These calculated values have been blurred a little, so none is exact

approximate r²SCAN predicts that Cr diffusing interstitially in HfO2 (Pca21) (polar orthorhombic, charge state 0, unpaired electrons: 2) (remark: If the spin changes on the way, to 4 unpaired electrons, the barrier in r2SCAN could be as low as 1.75 eV; If the spin changes on the way, to 4 unpaired electrons, the barrier in HSE06 could be as low as 1.60 eV) has a migration barrier along [0 0 1] of 2.19 eV.